Neural-network predictions for known or invented materials:

[ML-r2SCAN] TaZn2Sb (P4/mmm, No. 123), (101) face: surface energy = 0.64 J/m2